Rough figures, taken from calculations and perturbed at random

Compound; Symmetry; System; Functional; Remark; Result
ferroelectric orthorhombic hafnium oxide; -; F_O–Oᵢ; approximate HSE06; the host may rearrange around F_O–O_i(+1); E_b (F_O• + Oᵢ× ⇌ (F_O-Oᵢ)•, positive if bound) 0.75 eV
4H-SiC; P63mc; B on C's site next to a vacancy of Si; approximate HSE06; "B_C–v_Si(0) can rearrange into a lower defect; B_C–v_Si can rearrange into a lower defect"; (+3/0) defect level above the top of the valence band 0.02 eV